Estimated by a model fitted to DFT

Lu on Hf's site next to N on O's site in monoclinic HfO2 was studied in surrogate HSE06 (remark: shallow levels aren't counted), where its transition level above valence band (+3/+2) equals 1.52 eV.